Neural-network predictions (not calculations)

ML-r²SCAN+rVV10 gives hexagonal NbN(10-10) deposited on rhombohedral Bi2Te3(0001) (remark: this method failed a lab check) a work of separation (WoS) of 0.31 J/m².
ML-r²SCAN+rVV10 predicts that I4/mmm Ba2HfS4(001) on F-43m GaAs(110) (remark: this method failed a lab check) has a work of separation (WoS) of 0.43 J/m².
ML-r²SCAN+rVV10 gives Imma Ca3GeO(110) on P63mc CdBr2(0001) [4H polytype] (remark: this method failed a lab check) a work of separation (WoS) of 0.72 J/m².
ML-r²SCAN+rVV10 gives C15 LuIr2(111) deposited on hexagonal BeO(11-20) (remark: this method failed a lab check) a work of separation (WoS) of 1.43 J/m².
ML-r²SCAN+rVV10 predicts that fcc Ag(110) deposited on orthorhombic Sr2In2O5(100) (remark: this method failed a lab check) has a work of separation (WoS) of 1.69 J/m².
ML-r²SCAN+rVV10 predicts that R-3m CuCrO2(1-102) on P4/nmm SrHCl(001) (remark: this method failed a lab check) has a work of separation (WoS) of 0.45 J/m².
ML-r²SCAN+rVV10 predicts that I41/amd TaBO4(100) on F-43m AlAs(110) (remark: this method failed a lab check) has a work of separation (WoS) of 1.41 J/m².
ML-r²SCAN+rVV10 predicts that rock-salt HoAs(100) deposited on zinc-blende AlSb(100), lattice match 2 (remark: this method failed a lab check) has a work of separation (WoS) of 0.97 J/m².
ML-r²SCAN+rVV10 gives Cmc21 Si2N2O(010) on Pm-3m BaNbO3(100) (remark: this method failed a lab check) a work of separation (WoS) of 2.59 J/m².
ML-r²SCAN+rVV10 gives hexagonal SrAg5(11-21) deposited on cubic LaMg(100) (remark: this method failed a lab check) a work of separation (WoS) of 1.77 J/m².
ML-r²SCAN+rVV10 gives monoclinic Cu2GeS3(010) deposited on SiO2(110) [I-42d] (remark: this method failed a lab check) a work of separation (WoS) of 1.36 J/m².
ML-r²SCAN+rVV10 predicts that Fm-3m LiBr(110) on Fm-3m HfO2(110), fit 4 (remark: this method failed a lab check) has a work of separation (WoS) of 1.07 J/m².